ML-r2SCAN gives GaGe2MoN5 [I-4m2] a maximum atomic magnetic moment μ_max of 0.80 Bohr magnetons.
ML-r2SCAN predicts that trigonal Bi3Au8Ba [No. 156] has a resistivity–mean free path product along the worst axis of 42.8 ×10⁻¹⁶ Ω m².
ML-r2SCAN predicts that orthorhombic Cu3Th2 [No. 63] has a shear-wave speed cs of 1.50 km s⁻¹.
ML-r2SCAN predicts that tetragonal Al2MnMo [No. 139] has a DOS(EF) of 0.428 per eV per atom.
ML-r2SCAN predicts that cubic InAuCo2 [No. 216] has an imaginary part of the interband dielectric function at 0.5 eV of 34.3.
ML-r2SCAN + SOC predicts that Ag9GaS6 [P213] has a magnitude of the conduction-band spin splitting of 0.0 meV.
ML-r2SCAN with HSE06 band edges gives Ga replacing Ge in cubic Mg2Ge [No. 225] (in the growth that favours it most) (remark: further charges may be stable) an energy of formation for net charge -1 with the electron chemical potential at the VBM of 0.57 eV.
ML-r2SCAN predicts that Fe5Ga3 [C2/c] has a highest plasma frequency ωp in any direction of 5.03 eV.
ML-r2SCAN gives tetragonal Ru4CoFe3Ta56 [No. 123] a spin polarization at EF of -2 %.
ML-r2SCAN gives tetragonal Ta3AlN6 [No. 115] a cohesive energy (E_coh) of 6.85 eV per atom.
ML-r2SCAN predicts that Tl9Ni4As12Rh8 [P4/mmm] has a maximum atomic magnetic moment μ_max of 0.282 Bohr magnetons.
ML-r2SCAN+rVV10 gives orthorhombic BiY6Se5 [No. 18] a lowest bulk plasmon energy of 16.3 eV.
ML-r2SCAN gives orthorhombic Ga2Zn3Mg8 [No. 65] a reflectance (λ = 450 nm) of 73.2 %.
ML-r2SCAN predicts that orthorhombic AgCo2Y2 [No. 65] has an unsigned degree of spin polarisation at EF of 0.3 %.
ML-r2SCAN gives hexagonal RhPdSi [No. 189] an elastic modulus c12 of 180 GPa.
ML-r2SCAN+rVV10 gives La5InSe8 [I-4] an elastic modulus c13 of 37 GPa.